Estimated by a model fitted to DFT

According to estimated HSE, a complex of a germanium atom occupying an aluminum lattice site and an interstitial lithium atom in α-Al$_2$O$_3$ has a binding energy E$_b$ (($\mathrm{Ge_{Al}}$-$\mathrm{Li_{i}}$)$^{-}$ from $\mathrm{Ge_{Al}}^{2-}$ + $\mathrm{Li_{i}}^{+}$, isolated defects minus complex) of 1.58 eV.
At the ML-predicted HSE level, a complex of an interstitial carbon atom and an interstitial copper atom in m-HfO$_2$ shows a binding energy E$_b$ (($\mathrm{C_{i}}$-$\mathrm{Cu_{i}}$)$^{+}$ from $\mathrm{C_{i}}^{0}$ + $\mathrm{Cu_{i}}^{+}$, isolated defects minus complex) of 0.75 eV.
At the estimated HSE level, a complex of a bromine atom occupying a nitrogen lattice site and an interstitial fluorine atom in α-GaN shows a binding energy E$_b$ (($\mathrm{Br_{N}}$-$\mathrm{F_{i}}$)$^{+}$ from $\mathrm{Br_{N}}^{2+}$ + $\mathrm{F_{i}}^{-}$, isolated defects minus complex) of 1.34 eV.
According to surrogate HSE, a complex of a carbon atom occupying an oxygen lattice site and a phosphorus atom occupying an oxygen lattice site in α-quartz SiO$_2$ has a binding energy E$_b$ (neutral defects, isolated defects minus complex) of 3.02 eV.
According to ML-HSE, a complex of an indium atom occupying a silicon lattice site and an yttrium atom occupying a hafnium lattice site in HfSiO$_4$ (I4$_1$/amd, no. 141) has a binding energy E$_b$ (($\mathrm{In_{Si}}$-$\mathrm{Y_{Hf}}$)$^{-}$ from $\mathrm{In_{Si}}^{0}$ + $\mathrm{Y_{Hf}}^{-}$, isolated defects minus complex) of 0.08 eV.
At the ML-predicted HSE level, a complex of germanium on a lattice site and a silicon vacancy in diamond cubic Si (Fd$\bar{3}$m, no. 227) shows a binding energy E$_b$ (neutral defects, isolated defects minus complex) of 0.43 eV.
According to estimated HSE, a complex of a carbon atom occupying a silicon lattice site and a lithium atom occupying a silicon lattice site in beta-Si$_3$N$_4$ has a binding energy E$_b$ (neutral defects, isolated defects minus complex) of 1.78 eV.
According to surrogate HSE, a complex of a barium atom occupying a gallium lattice site and a silicon atom occupying an arsenic lattice site in zinc-blende GaAs has a binding energy E$_b$ (neutral defects, isolated defects minus complex) of 0.89 eV.
According to ML-predicted HSE, a complex of silver on a lattice site and an interstitial carbon atom in Ge-I has a binding energy E$_b$ (($\mathrm{Ag_{Ge}}$-$\mathrm{C_{i}}$)$^{0}$ from $\mathrm{Ag_{Ge}}^{0}$ + $\mathrm{C_{i}}^{0}$, isolated defects minus complex) of 1.27 eV.
At the ML-predicted HSE level, Ag on C's site next to Ge on Si's site in 4H-SiC (P63mc) shows a binding energy E$_b$ (($\mathrm{Ag_{C}}$-$\mathrm{Ge_{Si}}$)$^{2-}$ from $\mathrm{Ag_{C}}^{2-}$ + $\mathrm{Ge_{Si}}^{0}$, isolated defects minus complex) of 0.11 eV.
At the ML-estimated HSE level, a complex of an iron atom occupying an aluminum lattice site and a zinc atom occupying an aluminum lattice site in wurtzite AlN (P6$_3$mc, no. 186) shows a binding energy E$_b$ (neutral defects, isolated defects minus complex) of 0.34 eV.
According to ML-predicted HSE, Sc on C's site next to interstitial Fe in C (Fd-3m) has a binding energy E$_b$ (($\mathrm{Sc_{C}}$-$\mathrm{Fe_{i}}$)$^{+}$ from $\mathrm{Sc_{C}}^{0}$ + $\mathrm{Fe_{i}}^{+}$, isolated defects minus complex) of 2.99 eV.
According to surrogate HSE, Cl on O's site next to Sc on Ga's site in beta-Ga2O3 (C2/m) has a binding energy E$_b$ (neutral defects, isolated defects minus complex) of -0.13 eV.